Rough figures, taken from calculations and perturbed at random

| compound | system | functional | remark | result |
|---|---|---|---|---|
| elemental silicon | substitutional gold adjacent to fluorine in an interstitial position | approximate hybrid DFT (HSE06) | - | transition level below conduction band (+1/0) 0.71 eV |
| zinc monoxide | substitutional sulfur on the oxygen site adjacent to an oxygen monovacancy | approximate hybrid DFT (HSE06) | - | transition level below conduction band (+2/0) 1.19 eV |
| theta-aluminum(III) oxide | substitutional nitrogen on the oxygen site adjacent to an aluminum monovacancy | approximate hybrid DFT (HSE06) | N_O–v_Al can rearrange into a lower defect | transition level below conduction band (0/-2) 4.57 eV |
| zircon-type hafnium(IV) silicate | substitutional phosphorus on the silicon site adjacent to a silicon-on-hafnium antisite | approximate hybrid DFT (HSE06) | - | transition level below conduction band (+1/0) 2.27 eV |